ML-r²SCAN gives Au3Tl on amorphous Al2O3 (remark: a learned potential made the glass; this method failed a lab check) an effective workfunction Φ_eff of 4.31 eV.
ML-r²SCAN gives AlSr on amorphous ZrO2 with 4.5 O/nm² between them (remark: a learned potential made the glass; this method failed a lab check) an effective workfunction Φ_eff of 3.52 eV.
ML-r²SCAN gives the amorphous ZrO2–Au3Mg interface (remark: a learned potential made the glass; this method failed a lab check) an effective workfunction Φ_eff of 4.11 eV.
ML-r²SCAN gives the amorphous Al2O3–crystalline WZrC2 interface (remark: a learned potential made the glass; this method failed a lab check) an effective workfunction Φ_eff of 3.86 eV.